Values estimated by a neural network for real and hypothetical materials (not simulated directly).

formula & symmetry & system & theory & remark & result \\
\hline
Na₂SrGeS₄ & #42 & - & ML-r2SCAN+rVV10 & - & hole mass 1.4 m_e \\
Sc₂BiSe & #166 & (10-14) surface & ML-r2SCAN+rVV10 & - & work function 3.6 eV \\
TiN (001) on tetragonal zirconia-structured HfO₂ (001) & - & - & ML-r2SCAN+rVV10 with HSE06 band edges & - & electron barrier 1.3 eV \\
HfMo₂ & #191 & (0001) surface & ML-r2SCAN & - & surface energy 3.0 J/m2 \\
C₂₆H₂₂N₆ & #2 & - & ML-HSE06 & - & predicted band gap 3.2 eV \\
La8BiCr7S24 & P-1 & (02-3) surface & ML-r2SCAN+U & - & ionization energy 5.4 eV \\
YSc3O6 & P21/m & Br on O's site & ML-r2SCAN with HSE06 band edges & further charges may be stable & transition level above valence band (+1/0) 4.2 eV \\
CuZn (110) on AlF₃ (10−10) & - & - & ML-r2SCAN+rVV10 with HSE06 band edges & - & electron barrier 2.4 eV \\
antimony (Sb) & #166 & isolated Ta impurity & ML-r2SCAN+rVV10 & - & heat of solution from its element 2.3 eV \\
Ag₃NbS₄ & #215 & Y-on-Nb substitution, in the growth limit that most favours this defect & ML-r2SCAN+rVV10 with HSE06 band edges & further charges may be stable & formation energy with Fermi level in mid gap 2.4 eV \\
Sm2S3 & Ia-3 & (111) surface & an ML model of the study of adsorption in HSE06 (starting from r2SCAN's structures) & - & adsorption energy of OH by HSE06 0.7 eV \\
Ca₃PdGe₃ & #12 & (2 0 1) surface & ML-RPBE & - & adsorption energy of H by RPBE -0.2 eV \\